Machine-learning estimates, not calculations

Within ML-HSE06, an As atom occupying an In site paired with a H_i interstitial in bixbyite In2O3 in Ia-3 (remark: shallow levels aren't counted) is found to have a thermodynamic +3/+1 level above the valence band of 1.78 eV.
A complex of an extra Cu atom between lattice sites and interstitial N at nearest-neighbour separation in monoclinic HfO2 was studied in estimated HSE06, where its fixed-charge binding energy for Cu_i(+2) + N_i(+1) → Cu_i–N_i(+3) equals -0.03 eV.
Within surrogate HSE06, Sr_B + V_B complex [-4] in BN in F-43m (zinc-blende) is found to have a long-range migration barrier of 3.71 eV.
Within surrogate HSE06, K on the La site paired with a La interstitial in hexagonal La2O3 (remark: shallow levels aren't counted) is found to have a ε(+1/-1) measured down from the conduction band edge of 0.7 eV.
A complex of a carbon atom occupying a silicon site and an iron interstitial in zinc-blende SiGe (an ordered alloy) was studied in surrogate HSE06, where its binding energy when E_F lies at the valence band's top equals 0.16 eV.
Within surrogate r2SCAN, interstitially diffusing Co with charge 0 in ZnSe in F-43m (zinc-blende) is found to have a hopping barrier for long-range diffusion of 0.26 eV.
Be migration by the interstitial mechanism in C in Fd-3m (diamond-cubic, charge +2) was studied in ML-estimated r2SCAN, where its migration barrier equals 1.12 eV.
Within ML-predicted HSE06, Ge on Al's site next to interstitial N in alpha-Al2O3 is found to have a complex binding energy, Ge_Al(+1) + N_i(0) → Ge_Al–N_i(+1) of 0.12 eV.
One Cu atom in place of a host Zn atom in the first coordination shell of the Mn_i defect in wurtzite ZnO was studied in ML-predicted HSE06 (remark: shallow levels aren't counted), where its ε(+3/+2) above the valence band maximum equals 0.43 eV.
Within ML-predicted HSE06, a nearest-neighbor pair of substitutional F on the C sublattice and Al replacing a Si atom in 4H-SiC (remark: shallow levels aren't counted) is found to have an energy of the +2/0 transition above the valence band top of 1.56 eV.
Within ML-HSE06, the Sc_Si substitutional defect and B at a site normally held by Hf on neighbouring sites in hafnon (HfSiO4) (remark: shallow levels aren't counted) is found to have a transition level below conduction band (+1/0) of 6.64 eV.
Mobile interstitial Fe, q = 0 in rutile GeO2 was studied in surrogate r2SCAN, where its migration barrier equals 0.38 eV.
The Fe_Cu substitutional defect and a single W atom replacing Cu on neighbouring sites in cuprite Cu2O was studied in ML-estimated HSE06, where its charge-neutral pair binding energy equals 0.36 eV.
Within ML-estimated HSE06, a single Be atom replacing Zr next to Y substituting for Zr in monoclinic ZrO2 is found to have a binding energy (positive if they attract) (Fermi level at the conduction band's bottom) of -0.05 eV.
Within estimated HSE06, Ta in place of one In atom paired with a missing In atom in In0.5Ga0.5As, with In and Ga in alternate (001) planes (the real alloy is mostly random) (remark: shallow levels aren't counted) is found to have a +1/0 charge-state transition energy above the VBM of 0.11 eV.
An As atom occupying a Ga site paired with Be substituting for Ga in zinc-blende GaAs in F-43m was studied in ML-HSE06 (remark: shallow levels aren't counted), where its transition level above valence band (0/-1) equals 1.09 eV.
Pd(Ti) diffusing via V(Ti) in TiC in Fm-3m (rock-salt) was studied in ML-r2SCAN, where its migration barrier equals 4.73 eV.
Re(i) with charge +2 in SnO2 in P42/mnm (rutile) was studied in ML-estimated r2SCAN, where its migration barrier equals 1.46 eV.
Ga on Al's site next to In on Al's site in wurtzite AlN was studied in ML-HSE06, where its binding energy (positive if they attract) (Ga_Al(0) + In_Al(0) → Ga_Al–In_Al(0)) equals -0.01 eV.
Within ML-estimated HSE06, the F_i-Ni_i complex in germanium is found to have an energy gain upon F_i(-1) + Ni_i(0) → F_i–Ni_i(-1) of 0.23 eV.
The nearest-neighbour pair of the Mo-on-Ga substitution and the Ga monovacancy in monoclinic Ga2O3 was studied in ML-predicted HSE06, where its complex binding energy for total charge +2 equals 1.69 eV.
Within estimated HSE06, one Pd atom in place of a host Si atom adjacent to C on the Si sublattice in diamond cubic Si is found to have a binding energy evaluated at mid-gap of 0.62 eV.
The Hf_Si-Nb_Si pair in quartz (SiO2) in P3221 was studied in ML-predicted HSE06, where its binding energy (attraction positive) for Hf_Si(0) + Nb_Si(-1) → Hf_Si–Nb_Si(-1) equals 0.64 eV.
Within estimated HSE06, the N-on-O substitution paired with a single Sn atom replacing Ti at nearest-neighbour distance in rutile TiO2 in P42/mnm is found to have a binding energy of the neutral pair of -0.04 eV.
The 1NN complex of a single In atom replacing Ga with a vacancy on the N sublattice in wurtzite GaN was studied in estimated HSE06, where its binding energy evaluated at mid-gap equals 0.57 eV.
Within ML-predicted HSE06, Ge on Zr's site next to N on O's site in HfZrO4 in Pc (an ordered alloy) (remark: shallow levels aren't counted) is found to have a position of the -1/-3 level above the VBM of 4.61 eV.
Hafnium replacing a molybdenum atom paired with iodine replacing a sulfur atom in 2H-MoS2 was studied in ML-estimated HSE06 (remark: shallow levels aren't counted), where its transition level above valence band (0/-1) equals 0.17 eV.
Within estimated HSE06, the Li_Sc-V_Sc pair in bixbyite Sc2O3 (remark: shallow levels aren't counted) is found to have a 0/-1 ionization level above the VBM of 1.4 eV.
Within ML-HSE06, the As_N-Fe_i pair in β-Si3N4 in P63/m (remark: shallow levels aren't counted) is found to have a ε(+1/0) above the valence band maximum of 3.16 eV.